Estimated by a model fitted to DFT

## As2S3(010) (P21/c) with a Cu3Sn(021) (Pmmn) overlayer
estimated r2SCAN+rVV10 results
remark: this method failed a lab check: work of separation
work of separation: 0.68 J/m²

## RuO2(110) (P42/mnm) with a Mo3Te4(10-11) (R-3) overlayer
estimated r2SCAN+rVV10 results
work of separation: 0.86 J/m²

## Pd2Si(11-21) (P-62m) with a TiGa3(101) (I4/mmm) overlayer
estimated r2SCAN+rVV10 results
work of separation: 3.05 J/m²

## W2B(101) (I4/mcm) with a PdGe(101) (Pnma) overlayer
estimated r2SCAN+rVV10 results
work of separation: 3.67 J/m²